Rough figures, taken from calculations and perturbed at random

approximate HSE06 predicts that the V_Zn–N_O center in wurtzite ZnO (remark: N_O–v_Zn(+3) can rearrange into a lower defect; N_O–v_Zn can rearrange into a lower defect; the host may rearrange around N_O(+3)) has an E_b for N_O (q = +3) + V_Zn (q = 0) -> (N_O–V_Zn) (q = +3) (positive = bound) of 5.41 eV.
approximate HSE06 gives Ga on In's site in bixbyite In2O3 (Ia-3) a transition level ε(+/0) measured from the VBM of -0.04 eV.
approximate r²SCAN predicts that diffusion of the Ga_Ti-V_Ti complex in TiO2 (I4_1/amd) (anatase, charge state -5) (remark: The guest and the vacancy have formal charges of one sign, so they may repel, and be kept together only by the definition) has an E_mig along [0 1 0] of 1.57 eV.
approximate HSE06 gives the Zn_Ga–Be_Ga center in monoclinic Ga2O3 a transition level ε(-/2-) measured from the VBM of 1.9 eV.
approximate HSE06 gives K hopping between interstitial positions in Al2O3 (C2/m) (θ-phase, charge state +1) an E_mig along [0 1 0] of 0.81 eV.
approximate HSE06 predicts that Be on Si's site next to Ge on Si's site in 4H-SiC (P63mc) has an E_b for Be_Si (q = -1) + Ge_Si (q = 0) -> (Be_Si–Ge_Si) (q = -1) (positive = bound) of 0.02 eV.
approximate HSE06 predicts that the V_Te–As_Te center in zincblende CdTe (remark: the host may rearrange around As_Te–v_Te(-1)) has an E_b for Fermi energy at the conduction band edge (positive = bound) of 0.41 eV.
approximate HSE06 predicts that the F_i–S_N center in wurtzite GaN (P6_3mc) (remark: F_i can rearrange into a lower defect) has an E_b for Fermi energy at the conduction band edge (positive = bound) of 0.45 eV.
approximate HSE06 predicts that Ti on Hf's site next to a vacancy of Hf in HfO2 (Pca21) (remark: the host may rearrange around Ti_Hf–v_Hf(0); Ti_Hf–v_Hf can rearrange into a lower defect; v_Hf(0) can rearrange into a lower defect; the host may rearrange around v_Hf(0); v_Hf can rearrange into a lower defect) has an E_b for Ti_Hf (q = 0) + V_Hf (q = 0) -> (Ti_Hf–V_Hf) (q = 0) (positive = bound) of 0.11 eV.
approximate HSE06 predicts that the H_i–V_W center in tungstenite (WS2) (P6_3/mmc) has an E_b for V_W (q = -2) + H_i (q = +1) -> (V_W–H_i) (q = -1) (positive = bound) of 1.83 eV.
approximate HSE06 predicts that B hopping between interstitial positions in WSe2 (P6_3/mmc) (bulk 2H, charge state +1) has a migration barrier within the (0 0 1) plane of 0.7 eV.
approximate HSE06 gives Ge on Si's site next to interstitial Si in diamond cubic Si (Fd-3m) an E_b for Ge_Si (q = 0) + Si_i (q = +2) -> (Ge_Si–Si_i) (q = +2) (positive = bound) of 0.23 eV.
approximate HSE06 gives Al on Zn's site next to a vacancy of O in InGaZnO4 (P2/m) (an ordered alloy) an E_b for Fermi energy at the conduction band edge (positive = bound) of -0.5 eV.
approximate HSE06 predicts that the V_P–N_P center in zincblende GaP (F-43m) (remark: N_P–v_P can rearrange into a lower defect; v_P can rearrange into a lower defect) has an E_b for N_P (q = 0) + V_P (q = +1) -> (N_P–V_P) (q = +1) (positive = bound) of -0.04 eV.
approximate HSE06 predicts that the Y_Zr–La_Zr center in zircon-type ZrSiO4 (remark: a lower state of La_Zr–Y_Zr(+1) may be missing) has a transition level ε(+/0) measured from the VBM of 0.52 eV.
approximate HSE06 gives the Ti_Mg–B_Mg center in B1 MgO (remark: B_Mg–Ti_Mg can rearrange into a lower defect) a transition level ε(0/-) measured from the VBM of 6.28 eV.
approximate HSE06 gives the O_i–Bi_Ge center in diamond-cubic Ge an E_b for Bi_Ge (q = +1) + O_i (q = 0) -> (Bi_Ge–O_i) (q = +1) (positive = bound) of 0.54 eV.
approximate HSE06 gives C on O's site next to Si on Hf's site in HfZrO4 (Pc) (an ordered alloy) (remark: the host may rearrange around C_O–Si_Hf(+6); C_O–Si_Hf(+6) may not be converged; the host may rearrange around C_O(+6); C_O(+6) may not be converged) an E_b for Fermi level at the host's own trapped hole's level (positive = bound) of 2.2 eV.
approximate HSE06 predicts that Sc on Zr's site next to a vacancy of O in monoclinic ZrO2 (P21/c) has a transition level ε(2+/+) measured from the VBM of 0.48 eV.
approximate HSE06 predicts that interstitial O in α-quartz SiO2 (P3221) has a transition level ε(0/-) measured down from the CBM of 3.65 eV.
approximate HSE06 gives the V_C–V_C center in cubic diamond (C) an E_b for V_C (q = -1) + V_C (q = -1) -> (V_C–V_C) (q = -2) (positive = bound) of 2.69 eV.
approximate HSE06 gives Mg on Al's site next to interstitial H in wurtzite AlN (P63mc) a transition level ε(+/0) measured from the VBM of 0.45 eV.
approximate HSE06 predicts that C on B's site next to a vacancy of B in h-BN (P63/mmc) (remark: v_B can rearrange into a lower defect) has an E_b for neutral defects (positive = bound) of 4.05 eV.
approximate r²SCAN predicts that Cu hopping between interstitial positions in GeO2 (P3_121) (α-quartz, charge state +1) has an E_mig along [0 0 1] of 0.03 eV.